Be1 Cl5 F2 Sb1 in R3, no. 146 was studied in ML-r2SCAN and r2SCAN+rVV10, where its max. polar LO freq. equals 906 cm-1.
Within ML-DFT-r2SCAN, B35 Si1 W12 in P1, no. 1 is found to have an interband ε2 at 0.5 eV of 34.7.
Within ML-DFT-r2SCAN, Au2 Ga2 La1 Mg1 in Cmcm, no. 63 is found to have a reflectance at the dip of 50.0 %.
Au9 Ga2 Y1 in P4/mmm, no. 123 was studied in ML-DFT-r2SCAN, where its reflectance at 650 nm equals 70.7 %.